Surrogate-model predictions

orthorhombic Rh2O3(100) covered by orthorhombic K2Se3(010) by estimated r²SCAN+rVV10 -> work of separation (WoS) 1.5 J/m^2
orthorhombic perovskite YScO3(100) covered by double perovskite Ca3WO6(010) by estimated r²SCAN+rVV10 -> work of separation (WoS) 2.9 J/m^2
SiO2(001) (I-42d) covered by HfO2(001) (Pbca) by estimated r²SCAN+rVV10 -> work of separation (WoS) 3 J/m^2
bcc Cr(110) covered by CaF2-type NiSi2(110) by estimated r²SCAN+rVV10 -> work of separation (WoS) 3.7 J/m^2
cubic ScPtSb(110) covered by tetragonal SnO2(110) by estimated r²SCAN+rVV10 -> work of separation (WoS) 1.5 J/m^2
orthorhombic SrCaSi(001) covered by orthorhombic Ag2BaSnSe4(010) by estimated r²SCAN+rVV10 -> work of separation (WoS) 1.3 J/m^2
cubic PdCu3(111) covered by orthorhombic Mo2C(010) by estimated r²SCAN+rVV10 -> work of separation (WoS) 3.8 J/m^2
body-centered cubic Li(110) covered by hexagonal LaGa2(10-12) by estimated r²SCAN+rVV10 -> work of separation (WoS) 1.7 J/m^2
P42/mnm MoO2(001) on Pnma Ca2Ge(011) by estimated r²SCAN+rVV10 (remark: this method failed a lab check: work of separation) -> work of separation (WoS) 2 J/m^2
cubic RuAl(100) covered by hexagonal PdTe(0001) by estimated r²SCAN+rVV10 -> work of separation (WoS) 3.6 J/m^2
Pm-3m HfRu(110) on Fm-3m K2Se(111) by estimated r²SCAN+rVV10 (remark: this method failed a lab check: work of separation) -> work of separation (WoS) 0.8 J/m^2
cubic ThN(100) covered by hexagonal HfB2(0001) by estimated r²SCAN+rVV10 -> work of separation (WoS) 3.7 J/m^2
Pmc21 AlGaN2(010) [wurtzite (10-10)] on R-3m Ba3Nb2O8(0001) by estimated r²SCAN+rVV10 -> work of separation (WoS) 1.4 J/m^2
Hf(0001) on Ti-ended 211 MAX-type Ti2SnC(0001) by estimated r²SCAN+rVV10 (remark: this method has passed no lab check, and failed one on pairs that react) -> interfacial cleavage energy 4 J/m^2
tetragonal NbRu(101) covered by face-centered cubic Pb(100) by estimated r²SCAN+rVV10 -> work of separation (WoS) 2.3 J/m^2
cubic PbS(100) covered by cubic CdSe(110) by estimated r²SCAN+rVV10 -> work of separation (WoS) 0.5 J/m^2
orthorhombic Sr3GeO(100) covered by trigonal BeF2(10-10) by estimated r²SCAN+rVV10 -> work of separation (WoS) 1.1 J/m^2
tetragonal TlInTe2(211) covered by orthorhombic SrSn(001) by estimated r²SCAN+rVV10 (remark: this method failed a lab check: work of separation) -> work of separation (WoS) 0.8 J/m^2
orthorhombic SrZnO2(100) covered by trigonal Sc2C(0001) by estimated r²SCAN+rVV10 (remark: this method failed a lab check: work of separation) -> work of separation (WoS) 2.3 J/m^2
cubic LiBr(100) covered by orthorhombic ScGe2(010) by estimated r²SCAN+rVV10 (remark: this method failed a lab check: work of separation) -> work of separation (WoS) 0.9 J/m^2
trigonal Ho2O2Se(01-11) covered by B2 PrCd(100) by estimated r²SCAN+rVV10 (remark: this method failed a lab check: work of separation) -> work of separation (WoS) 1.8 J/m^2
Chevrel-phase Mo3Te4(10-11) covered by body-centered cubic Nb(100) by estimated r²SCAN+rVV10 -> work of separation (WoS) 2.3 J/m^2
trigonal MgI2(0001) covered by trigonal GeO2(10-10) by estimated r²SCAN+rVV10 -> work of separation (WoS) 0.2 J/m^2
hexagonal NbSe2(0001) covered by tetragonal TiH2(101) by estimated r²SCAN+rVV10 -> work of separation (WoS) 1.1 J/m^2